Properties predicted by machine learning for materials that may not exist (not first-principles results).

We ran ML-r2SCAN+rVV10 with HSE06 band edges on the ZnSe(111)A (F-43m)/MgAl2O4(110) (Fd-3m) interface and found that its valence band lineup (ZnSe measured from MgAl2O4) is 2.89 eV.